Na4LaCe3GeS10 (P-1); ML-r2SCAN+rVV10 (remark: without LO-TO splitting); highest phonon wavenumber at q = 0 (without LO–TO splitting): 335 cm^-1
H3 Li1 N1 O3 P1 (R3); ML-r2SCAN+U (remark: without LO-TO splitting); highest phonon wavenumber at q = 0 (without LO–TO splitting): 3306 cm^-1
Cr2 S4 Ta1 (C2/m); ML-r2SCAN (remark: without LO-TO splitting); highest phonon wavenumber at q = 0 (without LO–TO splitting): 379 cm^-1
Ni1 O34 Se9 Te7 (P212121); ML-r2SCAN (remark: without LO-TO splitting); highest phonon wavenumber at q = 0 (without LO–TO splitting): 925 cm^-1
RaTi6O13 (Cm); ML-r2SCANh (remark: without LO-TO splitting); highest phonon wavenumber at q = 0 (without LO–TO splitting): 878 cm^-1
Zn3Au (Pm-3m); ML-r2SCAN (remark: without LO-TO splitting); highest phonon wavenumber at q = 0 (without LO–TO splitting): 172 cm^-1
HgAlSbTe (R3m); ML-r2SCANh (remark: without LO-TO splitting); highest phonon wavenumber at q = 0 (without LO–TO splitting): 309 cm^-1
La4 O12 Pb3 Sc2 (I-4); ML-B3LYP (remark: without LO-TO splitting); highest phonon wavenumber at q = 0 (without LO–TO splitting): 623 cm^-1